ML estimates for materials that may not exist.

With ML-HSE06, we obtain for HfMgBaSe<sub>4</sub> in Pnma, orthorhombic a high-frequency dielectric constant ε<sub>∞</sub> of 6.39.

With ML-r2SCAN, we obtain for Zr<sub>4</sub>I<sub>5</sub>BrF<sub>2</sub> in P-1, triclinic a r2SCAN electronic dielectric constant of 7.46.

With ML-r2SCAN, we obtain for monocalcium aluminate in P2<sub>1</sub>, monoclinic a r2SCAN electronic dielectric constant of 2.79.

Calculations on tellurium disulfide in C2/m, monoclinic with ML-HSE06 yield a high-frequency dielectric constant ε<sub>∞</sub> of 7.93.

Calculations on OsSi<sub>4</sub>P<sub>4</sub> in P1, triclinic with ML-HSE06 yield a high-frequency dielectric constant ε<sub>∞</sub> of 12.1.

With ML-r2SCAN, we obtain for Bi<sub>15</sub>TlO<sub>8</sub>Cl<sub>32</sub> in P1, triclinic a r2SCAN electronic dielectric constant of 4.69.

Calculations on Rb2CsInF6 in P21/c with ML-r2SCAN yield a high-frequency dielectric constant ε<sub>∞</sub> of 2.08.

With ML-r²SCAN and PBEsol+U, we obtain for SnPr<sub>2</sub>BaS<sub>5</sub> in I4/mcm, tetragonal a high-frequency dielectric constant ε<sub>∞</sub> of 8.6.